# Values estimated by a neural network for possibly hypothetical materials (not first-principles results)

At the ML-r²SCAN+rVV10 with HSE06 band edges level, F-43m ZnTe(110) on P42/mnm ZnSb2O6(101) shows a valence offset (film less substrate) of 2.7 eV.